Approximate values from a learned model for possibly hypothetical materials (not calculations)

At the ML-DFT (r2SCAN) level, S and Te on each other's sites in Sr2TeS (R-3m) (charge: 0) shows an antisite pair formation energy (nearby sites) of 0.0 eV.
According to ML-r2SCAN+U, Ni/Cu site exchange in MnNiCuO₄ (Imma) (charge: 0) has an antisite pair formation energy (nearby sites) of 0.2 eV.
At the ML-DFT (r2SCAN) level, Rh and Mn on each other's sites in Mn7BeIn2Rh14 (Cm) (charge: 0) shows an antisite pair formation energy (nearby sites) of 0.1 eV.
At the ML-r2SCAN+U level, Mg/Cr site exchange in Cr₂Mg₂O₇ (C2/m) (charge: 0) shows an antisite pair formation energy (nearby sites) of 2.1 eV.
At the ML-DFT (r2SCAN) level, Ni and In on each other's sites in LaNi5In (P63/mmc) (charge: 0) shows an antisite pair formation energy (nearby sites) of 1.3 eV.
According to ML-DFT (r2SCAN), Pt and Co on each other's sites in Co4PtIn5 (P4/mmm) (charge: 0) has an antisite pair formation energy (nearby sites) of 0.0 eV.
According to ML-DFT (r2SCAN), B/Ti site exchange in BeTi₂B₃ (P6/mmm) (charge: 0) has an antisite pair formation energy (nearby sites) of 9.6 eV.
According to ML-DFT (r2SCAN), Ag and Si on each other's sites in Ag2SiS3 (Cc) (charge: 0) has an antisite pair formation energy (nearby sites) of 2.5 eV.